Machine-learning estimates, not calculations

Cr(110) covered by TmAu(110)
functional: estimated r2SCAN+rVV10
work of separation per unit area: 2.86 J/m2

Pnnm Pd2B(010) on P4/mmm PdHg(101)
functional: estimated r2SCAN+rVV10
work of separation per unit area: 2.7 J/m2

Ta(100) covered by Zr$_{3}$Te(110)
functional: estimated r2SCAN+rVV10
work of separation per unit area: 4.02 J/m2

Y(0001)–WO$_{3}$(001) interface
functional: estimated r2SCAN+rVV10
remark: this method failed a lab check: a work of adhesion's change between two substrates
interface separation energy: 3.85 J/m2

CuInS$_{2}$(110) covered by Pt(100)
functional: estimated r2SCAN+rVV10
remark: this method failed a lab check: work of separation
work of separation per unit area: 2.14 J/m2

Y$_{4}$C$_{5}$(010) covered by Zr(0001)
functional: estimated r2SCAN+rVV10
work of separation per unit area: 3.55 J/m2

CuZn(110)–graphite-type C(0001) interface
functional: estimated r2SCAN+rVV10
remark: this method failed its lab check
interface separation energy: 0.36 J/m2

RuAl$_{2}$(001) covered by ZnSe(110)
functional: estimated r2SCAN+rVV10
work of separation per unit area: 1.13 J/m2

ZrSe$_{3}$(001) covered by YTaO$_{4}$(001)
functional: estimated r2SCAN+rVV10
work of separation per unit area: 0.31 J/m2

LaRh$_{2}$(110) covered by V$_{3}$Si(110)
functional: estimated r2SCAN+rVV10
work of separation per unit area: 4.74 J/m2

BaTiSi$_{3}$O$_{9}$(0001) covered by Cr$_{3}$Si(111)
functional: estimated r2SCAN+rVV10
remark: this method failed a lab check: work of separation
work of separation per unit area: 1.93 J/m2

NaCl(100) covered by SrN$_{2}$O$_{6}$(100)
functional: estimated r2SCAN+rVV10
work of separation per unit area: 0.21 J/m2

La(111)–NaTaO$_{3}$(120) interface
functional: estimated r2SCAN+rVV10
remark: this method failed a lab check: a work of adhesion's change between two substrates
interface separation energy: 1.71 J/m2

Dy(10$\bar{1}$1) covered by TiSe$_{2}$(0001)
functional: estimated r2SCAN+rVV10
work of separation per unit area: 2.53 J/m2

Be$_{2}$C(111) covered by ScS(100)
functional: estimated r2SCAN+rVV10
remark: this method failed a lab check: work of separation
work of separation per unit area: 0.46 J/m2

BaTe$_{2}$(101) covered by InP(110)
functional: estimated r2SCAN+rVV10
work of separation per unit area: 0.85 J/m2

P6/mmm La10Si8O3(10-10) on I4/mmm MoSi2(001)
functional: estimated r2SCAN+rVV10
work of separation per unit area: 2.3 J/m2

monoclinic HfO$_{2}$(11$\bar{1}$) covered by LuPd(100)
functional: estimated r2SCAN+rVV10
remark: this method failed a lab check: work of separation
work of separation per unit area: 2.26 J/m2

XeF$_{3}$(10$\bar{1}$) covered by Co$_{2}$B(110)
functional: estimated r2SCAN+rVV10
remark: this method failed a lab check: work of separation
work of separation per unit area: 3.57 J/m2

Zn(0001) covered by Pb(111)
functional: estimated r2SCAN+rVV10
work of separation per unit area: 1.01 J/m2

TaSi$_{2}$(10$\bar{1}$0) covered by HfSiS(001)
functional: estimated r2SCAN+rVV10
work of separation per unit area: 1.42 J/m2

Y$_{2}$C$_{3}$(110) covered by hexagonal NbN(10$\bar{1}$0)
functional: estimated r2SCAN+rVV10
work of separation per unit area: 2.55 J/m2

P$_{2}$O$_{5}$(100) covered by CaCrO$_{4}$(101)
functional: estimated r2SCAN+rVV10
work of separation per unit area: 0.34 J/m2

LaBr$_{3}$(10$\bar{1}$0) covered by HoRh(110)
functional: estimated r2SCAN+rVV10
remark: this method failed a lab check: work of separation
work of separation per unit area: 0.71 J/m2

YbIn(111) covered by IrGe(001)
functional: estimated r2SCAN+rVV10
work of separation per unit area: 2.42 J/m2

CdP$_{2}$(100) covered by YNi$_{2}$(110)
functional: estimated r2SCAN+rVV10
remark: this method failed a lab check: work of separation
work of separation per unit area: 2.08 J/m2

CsICl$_{2}$(12$\bar{3}$2) covered by In(101)
functional: estimated r2SCAN+rVV10
remark: this method failed a lab check: work of separation
work of separation per unit area: 0.25 J/m2

Ce(001)–Si$_{2}$N$_{2}$O(110) interface
functional: estimated r2SCAN+rVV10
remark: this method failed its lab check
interface separation energy: 2.52 J/m2

Rb$_{2}$O(110) covered by Ag$_{2}$MoO$_{4}$(110)
functional: estimated r2SCAN+rVV10
work of separation per unit area: 1.28 J/m2

K$_{2}$PdCl$_{4}$(201) covered by As$_{2}$S$_{3}$(010)
functional: estimated r2SCAN+rVV10
work of separation per unit area: 0.19 J/m2

TaB$_{2}$(10$\bar{1}$2) covered by WN(10$\bar{1}$0)
functional: estimated r2SCAN+rVV10
work of separation per unit area: 2.34 J/m2

P4mm BaTiO3(100) on P4/nmm PrOCl(001)
functional: estimated r2SCAN+rVV10
work of separation per unit area: 0.72 J/m2